Within an ML model of a dielectric-dependent hybrid + SOC, the BaGe0.75Zr0.25O3/LaSc0.5Al0.5O3 heterojunction, coherently strained to (001)-oriented CaZr0.5Ge0.5O3 (remark: this method failed a lab check) is found to have a VBO (BaZr0.25Ge0.75O3 relative to LaAl0.5Sc0.5O3) of -0.2 eV.
Ba-doped Ti at 800 K was studied in ML-r2SCAN, where its GB segregation free energy equals -0.6 eV.
Within ML-HSE06, H(i) in Au4 In1 S8 V3 [P-4m2, tetragonal] (remark: further charges may be stable) is found to have a (+1/0) defect level above the top of the valence band of 0.7 eV.
Within ML-r²SCAN with HSE06 band edges, Sb on Sn's site in ZnSnP2 [I-42d] (remark: further charges may be stable) is found to have a (0/−1) defect level above the top of the valence band of 1.6 eV.
La6Zn2S6Te2Se3 [I-4m2] was studied in ML-r2SCAN, where its G equals 32 GPa.
Within ML-r²SCAN with HSE06 band edges, S(O) in antifluorite Na2O (in the growth that favours it most) (remark: further charges may be stable) is found to have a defect formation energy at mid-gap of 1.2 eV.
Within ML-r²SCAN+U, O4 Se1 Te1 [P42/m, tetragonal] is found to have a hole effective mass mh* of 2.4 m_0.
Within ML-r²SCAN with HSE06's shift, amorphous B44Si42Zr14 oxynitride with 22% N (remark: a learned potential made the glass; this method failed a lab check) is found to have an estimated Eg (Tauc) of 4.6 eV.
Within ML-r2SCAN, K1 N4 Sc1 Ta1 Zr1 [R3m, rhombohedral] is found to have an intrinsic resistivity at 300 K of 51 μΩ-cm.
Within ML-r2SCAN, N1 Ru4 [Pm-3m, cubic] (remark: without LO-TO splitting) is found to have a maximum zone-center phonon frequency (no LO-TO splitting) of 486 1/cm.
Al-Ti-O glass (cation ratio Al:Ti = 85:15) was studied in ML-r²SCAN with HSE06's shift (remark: a learned potential made the glass; this method failed a lab check), where its estimated Eg (Tauc) equals 4.3 eV.
Ca1 La2 O4 [Pnma, orthorhombic] was studied in ML-r2SCAN (remark: without LO-TO splitting), where its maximum zone-center phonon frequency (no LO-TO splitting) equals 575 1/cm.